Machine-learning estimates, not calculations

{"compound": "GaP (gallium phosphide)", "space_group": "F4̄3m", "system": "diffusion of interstitial B, zinc-blende, +3 charge state", "method": "ML-estimated DFT-HSE06", "migration barrier [eV]": 1.27}
{"compound": "ZnO", "space_group": "P63mc", "system": "Fe migration by the interstitial mechanism, wurtzite, charge +3", "method": "ML-estimated DFT-HSE06", "migration barrier [eV]": 0.91}